Properties predicted by machine learning for materials that may not exist:

Crystal & Symmetry & Theory & ρλ figure of merit along the worst transport axis [×10⁻¹⁶ Ω m²] \\
\hline
SnInPd$_{6}$ & P$\bar{6}$m2, hexagonal & ML-DFT-r2SCAN & 20.9 \\
Y$_{4}$PMn$_{3}$ & I4/mmm, tetragonal & ML-r2SCAN+rVV10 & 59 \\
Rh$_{8}$Sn$_{3}$CoY$_{4}$ & P$\bar{3}$1c, trigonal & ML-DFT-r2SCAN & 38.7 \\
Y2FeIr3P4 & P-4m2 & ML-DFT-r2SCAN & 47.3 \\
Ba2PtGa & P4/mmm & ML-DFT-r2SCAN & 38.3 \\
Mn$_{3}$Zr$_{2}$Si & P6$_{3}$/mmc, hexagonal & ML-DFT-r2SCAN & 37.7 \\
Mg$_{2}$Si$_{3}$Sb & Cmmm, orthorhombic & ML-DFT-r2SCAN & 36.0 \\
La$_{2}$Cu$_{4}$SbAl$_{3}$ & P$\bar{4}$m2, tetragonal & ML-DFT-r2SCAN & 28.3 \\
Pt$_{3}$Sc$_{2}$Ge & R$\bar{3}$m, rhombohedral & ML-DFT-r2SCAN & 22.2 \\
Al$_{5}$Ni$_{3}$Sr$_{2}$ & Ibam, orthorhombic & ML-DFT-r2SCAN & 27.5 \\
CaSc$_{4}$PTe$_{2}$ & P2/m, monoclinic & ML-r2SCAN+rVV10 & 60 \\
ErTi2Co3SnGe3 & P4mm & ML-DFT-r2SCAN & 41.4 \\